Properties predicted by machine learning for possibly hypothetical materials (not simulated directly).

When Ca2CdSbP (Cmc21) is calculated with ML-r2SCAN and r2SCAN+rVV10, the electronic permittivity is 9.5. When CaYAgTe3 (Cmcm) is calculated with ML-HSE06 hybrid DFT, the electronic permittivity is 8.2. When SrSn6F8 (R-3, no. 148) is calculated with ML-HSE06 hybrid DFT, the electronic permittivity is 4.55. When Dy4GaSbS9 (Aea2, no. 41) is calculated with ML-r2SCAN meta-GGA, the electronic permittivity is 7.08. When Sc4Ti3O12 (P1, no. 1) is calculated with ML-HSE06 hybrid DFT, the electronic permittivity is 4.78. We ran ML-r2SCANh on Mg8Cd8O15Te (P1, no. 1) and found that its electronic permittivity is 4.12. When Ba4V2IClO8 (P2_1/c, no. 14) is calculated with ML-HSE06 hybrid DFT, the electronic permittivity is 3.34. When Na2GaSn(PO4)3 (Cc, no. 9) is calculated with ML-PBE0, the electronic permittivity is 2.56. We ran ML-r2SCAN meta-GGA on K4MgSb2 (R-3m, no. 166) and found that its electronic permittivity by r2SCAN is 4.88. We ran ML-r2SCANh on Y2Ti4O11 (R-3c) and found that its electronic permittivity is 5.36. We ran ML-HSE06, on the structure from r2SCAN+rVV10 on Cs2Tl4SO2 (P-1, no. 2) and found that its electronic permittivity in HSE06 is 5.69. When LiCa2I5 (Cmcm, no. 63) is calculated with ML-r2SCAN meta-GGA, the electronic permittivity by r2SCAN is 3.33. When AgAuSc2O4 (P2/m, no. 10) is calculated with ML-r2SCAN meta-GGA, the electronic permittivity is 5.91. We ran ML-HSE06 hybrid DFT on NaInO2 (R-3m, no. 166) and found that its electronic permittivity is 3.39. We ran ML-HSE06, on the structure from r2SCAN+U on CuGa3O6 (R-3, no. 148) and found that its electronic permittivity is 5.31. When ZnSrF6 (P-1, no. 2) is calculated with ML-HSE06 hybrid DFT, the electronic permittivity is 3.01. We ran ML-HSE06 hybrid DFT on CdPuF6 (R-3m, no. 166) and found that its electronic permittivity is 2.26. We ran ML-r2SCAN meta-GGA on C16H13BrO (P-1, no. 2) and found that its electronic permittivity by r2SCAN is 3.11. When ErMnTlZn4Se5O2 (P6_3/mmc, no. 194) is calculated with ML-HSE06 hybrid DFT, the electronic permittivity is 6.33. We ran ML-r2SCAN+U and HSE06 on CaCrF6 (R-3, no. 148) and found that its electronic permittivity is 2.23. We ran ML-HSE06 hybrid DFT on Li3YN2 (P2_1/c, no. 14) and found that its electronic permittivity is 5.25. We ran ML-r2SCAN meta-GGA on C4P6N12Se (P-1) and found that its electronic permittivity is 3.84. When Na21ZrSb7O9 (P21/m) is calculated with ML-r2SCAN meta-GGA, the electronic permittivity is 5.91. When Y3TaNb2Cr3O21 (P1, no. 1) is calculated with ML-HSE06 hybrid DFT, the electronic permittivity is 3.73.